Approximate values from a learned model for possibly hypothetical materials (not simulated directly)

Q: What does ML-r²SCAN give for GdBiO$_4$ (I2$_1$2$_1$2$_1$, No. 24)?
A: The static dielectric constant is 17.3.